Formula & Space group & Case & Method & Remark & Result \\
\hline
B$_6$BrCs$_3$H$_{12}$Se$_4$ & P6$_3$mc, no. 186 & - & ML-DFT-r2SCAN & - & electronic part of the relative permittivity (ε$_{el}$) 3.02 \\
C$_4$TaTi$_4$ & I4/m, no. 87 & (1 0 1) slab & an ML model of the study of adsorption in HSE06 (starting from r2SCAN's structures) & - & energy of adsorption of CO from the Heyd–Scuseria–Ernzerhof (HSE06) functional -3.03 eV \\
As$_2$Ba$_6$PS & P2$_1$/c, no. 14 & - & ML-DFT-r2SCAN & - & modulus of rigidity 11.6 GPa \\
glassy As$_{52}$Se$_8$Si$_{10}$Te$_{30}$ & - & - & an ML model of a learned potential & - & mass density ρ$_m$ 4.68 g/cm3 \\
Sr2Mn2GePbO10 & P4/mmm & - & ML-r2SCAN+U & without LO-TO splitting & ω$_{max}$(Γ) 756 1/cm \\
YMn2Ga6Pd10Rh3 & P6/mmm & - & ML-DFT-r2SCAN & - & estimated energy band gap 0.00 eV \\
Li$_3$N & Pm$\bar{3}$m, no. 221 & native N interstitial & ML-DFT-HSE06 & further charges may be stable & (-1/0) level relative to the valence band maximum 1.52 eV \\
C10H10LiCsO3 & C2 & - & ML-r2SCAN+rVV10 & - & estimated energy band gap 4.08 eV \\